These calculated values have been blurred a little, so none is exact

At the approximate hybrid DFT (HSE06) level, vanadium substituting for Si in 3C-silicon carbide [F-43m, cubic] shows a (+/0) charge transition level above the VBM of 1.07 eV.
According to approximate hybrid DFT (HSE06), the Si–Si complex (Si_Ga–Si_Ga) in gallium(III) phosphide has a (2+/+) charge transition level above the VBM of 1.61 eV.
At the approximate hybrid DFT (HSE06) level, the Y–Cl complex (Y_Zr–Cl_O) in monoclinic zirconium dioxide (remark: the host may rearrange around Cl_O–Y_Zr(+2)) shows a (4+/2+) charge transition level above the VBM of 0.29 eV.
At the approximate hybrid DFT (HSE06) level, the Li–Sc complex (Li_i–Sc_Hf) in monoclinic hafnia [P21/c, monoclinic] (remark: some electrons of Sc_Hf–Li_i(-1) may be the host's own) shows a (0/−) charge transition level above the VBM of 6 eV.